Machine-learning estimates, not calculations

{"formula": "CuAu-I ordered InGaAs2", "sg": "P-4m2", "case": "extra N atom between lattice sites immediately neighbouring the Hf_In substitutional defect, an ordered alloy", "xc": "ML-HSE06", "remark": "shallow levels aren't counted", "location of ε(+1/0) above the valence band edge [eV]": 0.09}
{"formula": "rutile TiO2", "case": "interstitial F beside W on the Ti site", "xc": "ML-estimated HSE06", "remark": "shallow levels aren't counted", "+2/+1 level, VBM-referenced [eV]": 0.53}
{"formula": "β-Ga2O3", "case": "nearest-neighbor pair of a Li_i interstitial and a V_Ga vacancy", "xc": "surrogate HSE06", "remark": "shallow levels aren't counted", "-1/-2 level, VBM-referenced [eV]": 1.71}
{"formula": "α-quartz SiO2", "case": "Ge_Si-P_O complex", "xc": "ML-predicted HSE06", "remark": "shallow levels aren't counted", "thermodynamic charge transition level (+3/+2) from the valence band [eV]": 1}